Approximate values from a learned model for materials that may not exist.

formula, symmetry, functional, estimated energy gap [eV]
NiMgV2O7, Cc, ML-r2SCAN+U, 2.83